BaTi₈ScGa₂₆AlO₅(001) surface (I4mm)
functional: ML-r2SCAN
γ_surf: 0.49 J/m²

NaTlCrO₄(001) surface (C2)
functional: ML-r2SCAN
ionization energy: 6.19 eV

orthorhombic YF₃(101)/trigonal SiO₂(101̄0) interface
functional: ML-r2SCAN+rVV10
remark: this method failed a lab check
interfacial work of separation: 2.10 J/m²

LaTi3Nb6Ga3O24 (Fmm2), at 300 K
functional: ML-r2SCAN+U
lattice contribution to thermal conductivity in the isotopically pure limit: 2.42 W/m-K